Machine-learning estimates, not calculations

At the estimated r2SCAN+rVV10 level, the TiAl (001) [P4/mmm]/Ti₂N (111) [P4₂/mnm] interface shows a work of separation of 4.83 J/m². At the estimated r2SCAN+rVV10 level, the PrCd (110) [Pm3̄m]/V₃S (110) [I4̄2m] interface shows a work of separation of 2.33 J/m².